Estimated by a model fitted to DFT

α-quartz SiO2, complex formed by yttrium replacing silicon and gallium replacing oxygen | surrogate HSE06 (remark: shallow levels aren't counted) | donor level (+1/0) above Ev: 3.49 eV
HfO2 (Pca21), Te migration by the vacancy mechanism, polar orthorhombic, on O's site, paired with a vacancy of O, charge +2 | ML-predicted r2SCAN | migration barrier: 2.4 eV
AlN, complex formed by the iron interstitial and the carbon interstitial | ML-HSE06 | binding energy of the complex for C_{i}× + Fe_{i}• ⇌ (C_{i}-Fe_{i})• (energy released on pairing): 1.3 eV
Rh (Fm-3m), He migration by the interstitial mechanism, fcc | estimated r2SCAN | migration barrier: 0.45 eV
2H-WS2 (P63/mmc), Hf on W's site next to O on S's site | ML-estimated HSE06 (remark: shallow levels aren't counted) | acceptor level (0/−1) above Ev: 0.25 eV
α-Al2O3, complex formed by the copper interstitial and an oxygen vacancy | surrogate HSE06 | binding energy of the complex for V_{O}× + Cu_{i}× ⇌ (V_{O}-Cu_{i})× (energy released on pairing): 2.91 eV
antiferrodistortive TiSrO3, complex formed by the iron interstitial and beryllium replacing strontium | ML-predicted HSE06 | binding energy of the complex for Be_{Sr}× + Fe_{i}× ⇌ (Be_{Sr}-Fe_{i})× (energy released on pairing): 0.91 eV
zinc-blende GaSb (F-43m), Zn on Ga's site next to Zr on Ga's site | ML-estimated HSE06 | binding energy of the complex for Fermi energy at mid-gap (energy released on pairing): 0.24 eV
rutile SnO2 (P42/mnm), Hf on Sn's site next to Mg on Sn's site | ML-predicted HSE06 | binding energy of the complex for Fermi energy at mid-gap (energy released on pairing): 0.25 eV
C (Fd-3m), complex formed by substitutional beryllium and substitutional beryllium | surrogate HSE06 (remark: shallow levels aren't counted) | double acceptor level (−1/−2) below Ec: 2.08 eV
β-Ga2O3 (C2/m), N on O's site next to interstitial Cu | surrogate HSE06 | binding energy of the complex for Fermi energy at mid-gap (energy released on pairing): 0.75 eV
α-quartz GeO2, complex formed by strontium replacing germanium and magnesium replacing germanium | estimated HSE06 (remark: shallow levels aren't counted) | triple acceptor level (−2/−3) above Ev: 4.4 eV